The numbers that follow are not calculations or measurements: all are machine-learned estimates of what the specified method would give. Some random noise has been added.

Next is a monovacancy with one C and one Al substituted in its first shell in Ge, where ML-predicted HSE06 puts the full dissociation energy (cost of separating the cluster into a vacancy and individual dopants, all neutral) at 0.6 eV.
The ML-predicted HSE06 binding energy (positive if they attract) (between neutral defects) for a carbon–tungsten defect pair (C_Si–W_i) in zincblende GeSi (chemically ordered alloy) is 0.46 eV.
We report the ML-predicted HSE06 Eb for neutral pair from neutral constituents (isolated defects minus complex) for Sr on Si's site next to interstitial Ru in diamond cubic Si (Fd-3m) as 3.3 eV.
Here the binding energy of the complex for neutral defects (positive if bound) for Hf on Ge's site next to Zr on Ge's site in diamond-cubic Ge (Fd-3m) is given by ML-predicted HSE06 as 1.9 eV.
Checked the ML-predicted HSE06 binding energy of the added interstitial for the defect in diamond-cubic Ge (Fd-3m) made by adding a single Al interstitial to a single N3V defect (remark: all defects neutral) and got 4.2 eV.
ML-predicted HSE06 | a single W interstitial bound to a dopant-vacancy complex of composition Sb3V in diamond cubic silicon (Fd3̄m) | sequential binding energy (energy with which the preformed neutral cluster holds one further neutral interstitial) | 1.6 eV
Density functional theory with ML-predicted HSE06 puts the pair binding energy for neutral defects (> 0 is attractive) for Hf_Si–Zn_Si in Si at 1.1 eV.
Question: For Pdᵢ-Cr_Ge in diamond-cubic germanium, what is the E_bind (neutral defects, isolated defects minus complex) in ML-predicted HSE06? Answer: 1.0 eV.
With the ML-predicted HSE06 functional, the binding energy of the complex (energy cost of separating the pair) for neutral defects for Na on Si's site next to Sc on Si's site in diamond cubic Si (Fd-3m) works out to about 2.7 eV.
According to ML-predicted HSE06, the binding energy of the complex (neutral pair from neutral constituents, energy cost of separating the pair) for the complex formed by an interstitial chlorine atom and a substitutional titanium dopant in germanium equals 1.1 eV.
If ML-predicted HSE06 is used for the Bi(Ge)–Cr(i) complex in diamond-cubic germanium (Fd-3m), the resulting binding energy of the complex (neutral defects, > 0 is attractive) is 0.7 eV.
The entry for the Al–Nb complex (Al$_{\mathrm{i}}$–Nb$_{\mathrm{i}}$) in zincblende Si$_{0.5}$Ge$_{0.5}$ (ordered alloy phase) records the ML-predicted HSE06 E$_{b}$ (positive means attraction) for neutral pair from neutral constituents as about 1.0 eV.
